According to ML-HSE06 + SOC, In0.4375Ga0.5625As/In0.625Ga0.375As0.8125P0.1875 on GaSb(001) (remark: this method failed a lab check) has a CBO (In0.625Ga0.375As0.8125P0.1875 relative to In0.4375Ga0.5625As) of 0.05 eV. At the ML-r2SCAN meta-GGA level, the (0001) surface of Pu6Sb2SeBr6 (P-31m) shows a WF of 4.17 eV.